# Estimates from a network trained on simulations for known or invented materials

amorphous Si74B26 oxynitride with 5% N by ML-r²SCAN+rVV10 (remark: a learned potential made the glass) => mass per unit volume 2.14 g/cc
amorphous ZnO-In2O3-SnO2 (25.8 mol% In2O3 and 12.6 mol% SnO2, balance ZnO) by ML-r²SCAN+rVV10 (remark: a learned potential made the glass) => mass per unit volume 6.36 g/cc
amorphous SiO2-B2O3-Li2O (molar ratio 64.9:24.3:10.8) by ML-r²SCAN+rVV10 (remark: a learned potential made the glass) => mass per unit volume 2.13 g/cc
amorphous Al0.92Zr0.08O0.87N0.45 by ML-r²SCAN+rVV10 (remark: a learned potential made the glass) => mass per unit volume 3.36 g/cc
amorphous Sb38S45Te17 by ML-r²SCAN+rVV10 (remark: a learned potential made the glass) => mass per unit volume 4.62 g/cc
amorphous La0.87Al0.13O0.75N0.5 by ML-r²SCAN+rVV10 (remark: a learned potential made the glass) => mass per unit volume 5.92 g/cc
amorphous Si66Al26K8 oxide by ML-r²SCAN+rVV10 (remark: a learned potential made the glass) => mass per unit volume 2.30 g/cc
amorphous Bi52Te24Cr17Al7 oxide by ML-r²SCAN+rVV10 (remark: a learned potential made the glass) => mass per unit volume 6.96 g/cc
amorphous Hf65Mg27Sr8 oxynitride with 44% N by ML-r²SCAN+rVV10 (remark: a learned potential made the glass) => mass per unit volume 8.01 g/cc
amorphous Co30Fe46B20Ta4 by ML-r2SCAN (remark: a learned potential made the glass) => mass per unit volume 8.37 g/cc
amorphous Ta2O5-Bi2O3 (molar ratio 84:16) by ML-r²SCAN+rVV10 (remark: a learned potential made the glass) => mass per unit volume 7.80 g/cc
amorphous Fe55Co26P19 by ML-r2SCAN (remark: a learned potential made the glass) => mass per unit volume 7.47 g/cc
amorphous Fe65B30Ta5 by ML-r2SCAN (remark: a learned potential made the glass) => mass per unit volume 8.01 g/cc
amorphous SiO2-ZrO2-BaO (molar ratio 48:33:19) by ML-r²SCAN+rVV10 (remark: a learned potential made the glass) => mass per unit volume 3.98 g/cc
amorphous Al2O3-B2O3-GeO2-Y2O3 (molar ratio 35.6:31.4:30.5:2.5) by ML-r²SCAN+rVV10 (remark: a learned potential made the glass) => mass per unit volume 3.05 g/cc
amorphous Si0.65B0.35O1.3N0.35 by ML-r²SCAN+rVV10 (remark: a learned potential made the glass) => mass per unit volume 2.21 g/cc
amorphous Zn69C31 oxynitride with 93% N by ML-r²SCAN+rVV10 (remark: a learned potential made the glass) => mass per unit volume 4.92 g/cc
amorphous Sn10Ge13Se52Te25 by ML-r²SCAN+rVV10 (remark: a learned potential made the glass) => mass per unit volume 4.86 g/cc
amorphous Si42Ge34Te24 by ML-r²SCAN+rVV10 (remark: a learned potential made the glass) => mass per unit volume 4.39 g/cc
amorphous Sn52B48 oxynitride with 46% N by ML-r²SCAN+rVV10 (remark: a learned potential made the glass) => mass per unit volume 4.79 g/cc
amorphous Ta2O5-TiO2-HfO2 (molar ratio 46:30.7:23.4) by ML-r²SCAN+rVV10 (remark: a learned potential made the glass) => mass per unit volume 7.24 g/cc
amorphous TeO2-La2O3-Al2O3 (molar ratio 65.8:20.8:13.4) by ML-r²SCAN+rVV10 (remark: a learned potential made the glass) => mass per unit volume 5.36 g/cc
amorphous Sb63S26Se11 by ML-r²SCAN+rVV10 (remark: a learned potential made the glass) => mass per unit volume 5.23 g/cc
amorphous Ge70La25B5 oxynitride with 35% N by ML-r²SCAN+rVV10 (remark: a learned potential made the glass) => mass per unit volume 5.13 g/cc